Properties predicted by machine learning for known or invented materials

At the ML-r2SCAN+rVV10 level, As-Ge-S glass (25 at.% Ge and 18 at.% S, balance As) (remark: a learned potential made the glass) shows a Young's modulus of 36.7 GPa. At the ML-r2SCAN+rVV10 level, Te-Ca-B-O glass (cation ratio Te:Ca:B = 77:15:8) (remark: a learned potential made the glass) shows a Young's modulus of 44.5 GPa. According to ML-r2SCAN+rVV10, SiB₀.₅₃₈ glass (density 2.219 g/cm³) (remark: a learned potential made the glass) has a Young's modulus of 128 GPa. At the ML-r2SCAN+rVV10 level, amorphous Co46La36Al18 oxynitride with 17% N (remark: a learned potential made the glass) shows a Young's modulus of 88 GPa. According to ML-r2SCAN, non-crystalline Ta-Ni-Nb (32 at.% Ni and 14 at.% Nb, balance Ta) (remark: a learned potential made the glass; the modulus is about 15% above a fully relaxed glass's) has a Young's modulus of 137 GPa. At the ML-r2SCAN+rVV10 level, amorphous Sb54S18Te24Si4 (remark: a learned potential made the glass) shows a Young's modulus of 23.3 GPa. According to ML-r2SCAN, B-P-Ta glass (23 at.% P and 12 at.% Ta, balance B) (remark: a learned potential made the glass; the modulus is about 15% above a fully relaxed glass's) has a Young's modulus of 184 GPa. At the ML-r2SCAN level, non-crystalline Ti-Ta-P (25 at.% Ta and 9 at.% P, balance Ti) (remark: a learned potential made the glass; the modulus is about 15% above a fully relaxed glass's) shows a Young's modulus of 115 GPa.